Estimates from a network trained on simulations

[ML-r²SCAN+rVV10] amorphous Nb57Ca32Hf11 oxynitride with 18% N (remark: a learned potential made the glass): Young's modulus = 94 GPa
[ML-r²SCAN+rVV10] Hf–Zr–Al–O–N glass (21.9 at.% Hf, 9.2 at.% Zr, 8.8 at.% Al, 30.1 at.% O and 30.1 at.% N) (remark: a learned potential made the glass): Young's modulus = 162 GPa
[ML-r²SCAN+rVV10] AsSbTe glass (atomic ratio As:Sb:Te = 8:26:66) (remark: a learned potential made the glass): Young's modulus = 20.7 GPa
[ML-r²SCAN+rVV10] SiCN:H glass (65 at.% Si, 24 at.% C, 4 at.% N and 7 at.% H, ρ = 2.433 g/cm³) (remark: a learned potential made the glass): Young's modulus = 152 GPa